Approximate values from a learned model for known or invented materials (not first-principles results):

monoclinic Cs<sub>6</sub>Cl<sub>5</sub>F (C2/m) was studied in ML-HSE06 hybrid DFT, where its estimated VBM–CBM gap equals 6.29 eV.
Within ML-r2SCAN with HSE06 band edges, Mg on Sc's site in LaScO3 (Pnma) (remark: further charges may be stable) is found to have a (0/1-) acceptor level above the valence band of 0.70 eV.
Within ML-HSE06 hybrid DFT, La on the Ba site (LaBa) in cubic BaRh<sub>2</sub>Se<sub>4</sub> (Fd-3m) (remark: further charges may be stable) is found to have a (1+/0) donor level above the valence band of 1.33 eV.
Within ML-r2SCAN+rVV10 with HSE06 band edges, the monoclinic SrBi<sub>2</sub>O<sub>4</sub>(100)/cubic AlP(100) interface is found to have a valence band offset (SrBi<sub>2</sub>O<sub>4</sub> relative to AlP) of -1.65 eV.